Estimated by a model fitted to DFT

wurtzite GaN [P63mc], Te substituting for N next to a missing N atom by ML-predicted HSE06 (remark: shallow levels aren't counted) -> transition level above valence band (+2/+1) 2.33 eV